HfO2 with a GaSr metal gate
functional: ML-r²SCAN
remark: a learned potential made the glass
ideal work of separation with unrelaxed surfaces: 2.3 J/m^2

Al2O3 with a V3Zr metal gate
functional: ML-r²SCAN
remark: a learned potential made the glass
ideal work of separation with unrelaxed surfaces: 3.4 J/m^2

ZrO2 with a crystalline MoNbN2 metal gate
functional: ML-r²SCAN
remark: a learned potential made the glass
ideal work of separation with unrelaxed surfaces: 2.3 J/m^2

HfO2 with a W3Hf metal gate
functional: ML-r²SCAN
remark: a learned potential made the glass
ideal work of separation with unrelaxed surfaces: 3.4 J/m^2

ZrO2 with a crystalline GaIrN2 metal gate, interfacial oxygen 7 nm⁻²
functional: ML-r²SCAN
remark: a learned potential made the glass
ideal work of separation with unrelaxed surfaces: 3.3 J/m^2

crystalline Ti3CoN4 on amorphous ZrO2
functional: ML-r²SCAN
remark: a learned potential made the glass
ideal work of separation with unrelaxed surfaces: 1.9 J/m^2

HfO2 with a crystalline Ni3W metal gate, interfacial oxygen 2 nm⁻²
functional: ML-r²SCAN
remark: a learned potential made the glass
ideal work of separation with unrelaxed surfaces: 2.8 J/m^2

ZrO2 with an Ir3Lu metal gate
functional: ML-r²SCAN
remark: a learned potential made the glass
ideal work of separation with unrelaxed surfaces: 3.4 J/m^2

Tl3Co on amorphous Al2O3 with 4.5 O/nm² between them
functional: ML-r²SCAN
remark: a learned potential made the glass
ideal work of separation with unrelaxed surfaces: 1.7 J/m^2

crystalline V3ScN4 on amorphous ZrO2
functional: ML-r²SCAN
remark: a learned potential made the glass
ideal work of separation with unrelaxed surfaces: 1.9 J/m^2

HfO2 with a crystalline RhTa metal gate
functional: ML-r²SCAN
remark: a learned potential made the glass
ideal work of separation with unrelaxed surfaces: 3.4 J/m^2

HfO2 with a crystalline Zr3MoC4 metal gate
functional: ML-r²SCAN
remark: a learned potential made the glass
ideal work of separation with unrelaxed surfaces: 1.8 J/m^2